compound	symmetry	theory	vibrational free energy at 600 K [meV atom⁻¹]
cesium mercury fluoride (CsHgF3)	Pm-3m	ML-r2SCAN	-208
Ba3Sr2Au10F40	Pbcn	ML-r2SCAN	-118
NaHoF4 (sodium holmium tetrafluoride)	P4/nbm	ML-r2SCAN	-98
Zr2RuPtSn2 intermetallic	I-42d	ML-r2SCAN	-161
As6Ni2Pt4Sm3	P4/nmm	ML-r2SCAN	-192
Au4Si	I4/m	ML-r2SCAN	-238
calcium titanium oxide (Ca3Ti2O7)	Cmc21	ML-r2SCAN	-49
sodium aluminum thallium selenide (Na2Al5Tl3Se10)	C2/c	ML-r²SCAN+rVV10	-197
holmium gallium garnet (HoGG)	-	ML-r²SCAN+U	-43
palladium gallium oxide (PdGaO3)	P-1	ML-r²SCAN+U	-36
As6Se7	P21/m	ML-r²SCAN+rVV10	-196
MnSi (manganese silicide)	P213	ML-r2SCAN	-72
CdMnO4Si	Pnma	ML-r²SCAN+U	-41
Y2Mg2O5	Ibca	ML-r2SCAN	-43
apatite-type calcium vanadate fluoride	-	ML-r2SCAN	-54
barium strontium germanide (BaSrGe)	Pnma	ML-r2SCAN	-254
AlAs5O12Rb3Tb	P63cm	ML-r2SCAN	-87
Cr3O4	Fd-3m	ML-r²SCAN+U	-16
yttrium silver oxide (Y6Ag6O17)	P312	ML-r2SCAN	-74
LiInSe2 (lithium selenoindate)	R-3m	ML-r2SCAN	-188
Zr3Cu4Ga4 intermetallic	P212121	ML-r2SCAN	-154
Mg4In2O6(O2)	P-1	ML-r2SCAN	-35
Tb2Ge2O7	Fd-3m	ML-r2SCAN	-35
ScCr intermetallic	Pm-3m	ML-r2SCAN	-155
CsCdF3 (caesium cadmium fluoride)	Pm-3m	ML-r2SCAN	-167
Bi2Ge2In2MgS9	P1	ML-r2SCAN	-158
As4HgIn2Si	I-42m	ML-r²SCAN+rVV10	-179
Ca2Y2VIn3O12	P21/c	ML-r2SCAN	-61
Na2YSnSbSe11	P2/m	ML-r²SCAN+rVV10	-198
magnesium selenide (Mg7Se10)	R32	ML-r2SCAN	-161
Cs2GeAs2	Ibam	ML-r²SCAN+rVV10	-243
SSe2SmTl3	R-3m	ML-r²SCAN+rVV10	-264